Estimated by a model fitted to DFT

Q: What does estimated r2SCAN+rVV10 give for hexagonal WC (10-11)/ε-Cu15Si4 (110)?
A: The work of separation is 3.92 J/m².

Q: What does estimated r2SCAN+rVV10 give for fcc Pt (100)/monoclinic MoO2 (10-1)?
A: The work of separation is 2.02 J/m².

Task: estimate the estimated r2SCAN+rVV10 result for orthorhombic Zn2SnO4 (101) [spinel (111)]/trigonal CaO2H2 (0001).
Answer: work of separation 1 J/m²

Task: estimate the estimated r2SCAN+rVV10 result for α-Li3N (11-20)/cubic PbS (100).
Answer: work of separation 1.46 J/m²

Q: What does estimated r2SCAN+rVV10 give for Fm-3m Ag(100) on Fm-3m Li2Se(110) (remark: this method failed a lab check: work of separation)?
A: The work of separation is 0.78 J/m².

Q: What does estimated r2SCAN+rVV10 give for tetragonal AlInP2 (001) [zincblende (100)]/orthorhombic Rb2Se3 (010)?
A: The work of separation is 0.57 J/m².

Task: estimate the estimated r2SCAN+rVV10 result for P4/mmm TaRu(101) on I41/amd Mo2N(001).
Answer: work of separation 4.52 J/m²

Q: What does estimated r2SCAN+rVV10 give for cubic LaMg (110)/cubic SrTl (111)?
A: The work of separation is 1.39 J/m².

Q: What does estimated r2SCAN+rVV10 give for Os(0001) on MoB(110) (α-MoB structure) (remark: this method has passed no lab check, and failed one on pairs that react)?
A: The work of separation is 4.72 J/m².

Q: What does estimated r2SCAN+rVV10 give for F-43m BP(110) on P4/nmm NaMgAs(001)?
A: The work of separation is 0.51 J/m².

Q: What does estimated r2SCAN+rVV10 give for hexagonal Co (0001)/cubic BP (111)B (remark: this method failed a lab check: work of separation)?
A: The work of separation is 2.77 J/m².

Q: What does estimated r2SCAN+rVV10 give for orthorhombic Nb5B6 (010)/CsCl-type PrHg (110)?
A: The work of separation is 2.9 J/m².

Task: estimate the estimated r2SCAN+rVV10 result for oP10-CrB4 (101)/fcc Pt (100).
Answer: work of separation 4.43 J/m²

Task: estimate the estimated r2SCAN+rVV10 result for the Zn (0001)/Al-terminated aluminium diboride-structured AlB2 (0001) interface (remark: this method has passed no lab check, and failed one on pairs that react).
Answer: work of separation 1.29 J/m²

Q: What does estimated r2SCAN+rVV10 give for orthorhombic W2C (010)/cubic LuRh2 (111)?
A: The work of separation is 4.79 J/m².

Task: estimate the estimated r2SCAN+rVV10 result for rhombohedral KYS2 (0001)/PbFCl-type LaSF (001).
Answer: work of separation 0.25 J/m²